Estimates, from a fitted model

For each compound: ML-estimated band gap [electron volts]; ML-estimated mean atomic volume [Å³]; ML-estimated bulk modulus [gigapascals]; ML-estimated Young's modulus [gigapascals]; ML-estimated Debye temperature [kelvin]
LiAlP2O7 8.44, 10.44, 106, 160, 687
ZnPBiS 0.79, 22.4, 54, 60, 214
BeF0.04I1.96 5.12, 33.9, 14.0, 20.1, 143
B2CoPtO6 2.47, 9.25, 177, 216, 526
Cu0.4Ni0.6InSe2 1.00, 23.4, 51, 53, 205
Na2CdSnO4 3.47, 12.38, 102, 133, 430
Sn2MnZn2As1.9P0.1O2 0.77, 18.53, 60, 74, 229
K0.7Na0.3YGeS4 (P2_1) 3.08, 24.5, 29.4, 40.1, 247
Eu1.6Sr0.4ZnSb2 0.49, 29.9, 40.0, 61, 199
B2O10Pb4Se 3.35, 14.84, 43.2, 49.3, 224
K3YbS4 1.95, 27.6, 29.3, 33.4, 223
Sb2ZnTiO6 3.02, 13.98, 58, 78, 320
LaV0.5P0.5O4 3.72, 13.52, 108, 116, 404
Li3BiS3 1.99, 19.65, 30.9, 45.3, 260
Rb3Al(VO4)2 3.56, 16.54, 43.5, 60, 330
Ba5Mn5S13 1.18, 23.7, 50.0, 63, 264